At the ML-r2SCAN+rVV10 with HSE06 band edges level, a cubic TiN (100)/orthorhombic TiP₂S₆ (100) stack (remark: this method failed a lab check) shows a φ_Bn of 0.49 eV. At the ML-r2SCAN+rVV10 with HSE06 band edges level, a hexagonal MoP (0001)/rhombohedral Ba₃P₂O₈ (0001) stack, lattice match 2 (remark: this method failed a lab check) shows a φ_Bn of 2.29 eV. At the ML-r2SCAN+rVV10 with HSE06 band edges level, a tetragonal V₈N (210)/cubic Li₂S (111) stack (remark: this method failed a lab check) shows a φ_Bn of 0.71 eV. At the ML-r2SCAN+rVV10 with HSE06 band edges level, Fm-3m Pb(111) on P-1 In4Sn3O12(001) (remark: this method failed a lab check) shows a φ_Bn of -0.37 eV. At the ML-r2SCAN+rVV10 with HSE06 band edges level, a cubic NbN (100)/tetragonal CdZnTe₂ (100) [zincblende (110)] stack (remark: this method failed a lab check) shows a φ_Bn of 0.58 eV. According to ML-r2SCAN+rVV10 with HSE06 band edges, an orthorhombic ZrSi₂ (010)/tetragonal AlInP₂ (100) [zincblende (110)] stack, lattice match 2 (remark: this method failed a lab check) has a φ_Bn of 1.11 eV. At the ML-r2SCAN+rVV10 with HSE06 band edges level, P63/mmc Zr(10-11) on P43212 Cu2S(100) (remark: this method failed a lab check) shows a φ_Bn of 0.57 eV. At the ML-r2SCAN+rVV10 with HSE06 band edges level, Pnma PtGe(011) on R-3c MgCO3(10-14) (remark: this method failed a lab check) shows a φ_Bn of 2.78 eV. According to ML-r2SCAN+rVV10 with HSE06 band edges, a monoclinic CuAl (101̄)/cubic TiPtGe (110) stack (remark: this method failed a lab check) has a φ_Bn of 0.89 eV. According to ML-r2SCAN+rVV10 with HSE06 band edges, a hexagonal MoP (101̄1)/orthorhombic BaZnF₄ (010) stack (remark: this method failed a lab check) has a φ_Bn of 1.40 eV. At the ML-r2SCAN+rVV10 with HSE06 band edges level, a hexagonal MnBi (101̄0)/cubic BeSe (110) stack (remark: this method failed a lab check) shows a φ_Bn of 1.37 eV. At the ML-r2SCAN+rVV10 with HSE06 band edges level, P4/mmm NbIr(110) on Fd-3m ZnAl2O4(111) (remark: this method failed a lab check) shows a φ_Bn of 1.76 eV. According to ML-r2SCAN+rVV10 with HSE06 band edges, a cubic CoGa (110)/orthorhombic GeF₂ (011) stack (remark: this method failed a lab check) has a φ_Bn of 2.68 eV. At the ML-r2SCAN+rVV10 with HSE06 band edges level, a cubic Pt (100)/cubic La₂O₃ (110) stack (remark: this method failed a lab check) shows a φ_Bn of 2.46 eV. According to ML-r2SCAN+rVV10 with HSE06 band edges, a tetragonal Pt₃Ge (101)/cubic Cs₂PbCl₆ (111) stack (remark: this method failed a lab check) has a φ_Bn of 0.02 eV. According to ML-r2SCAN+rVV10 with HSE06 band edges, a cubic NiAl (110)/tetragonal CuAlSe₂ (101) stack (remark: this method failed a lab check) has a φ_Bn of 1.17 eV.